Estimates, from a fitted model

# ML-estimated bandgap [eV]; ML-estimated thermal conductivity [W/(m K)]; ML-estimated electronic permittivity
InSb<sub>0.976</sub>Zn<sub>0.024</sub> = 0.25 8.5 15.0
K2.9Li0.1MoO4Cl = 4.60 1.35 2.60
Cs<sub>0.92</sub>Hg<sub>0.08</sub>Cd<sub>4</sub>In<sub>5</sub>Te<sub>12</sub> = 1.38 0.67 7.6
Br<sub>6</sub>K<sub>4</sub>Pb = 3.85 0.50 3.04
CILa<sub>2</sub>O<sub>3</sub> = 3.67 2.17 4.37
NaTe<sub>2</sub>Y = 2.29 1.98 6.5
CoO<sub>4</sub>V = 1.60 5.8 5.5
H5C6Cl2Br = 3.61 2.01 3.00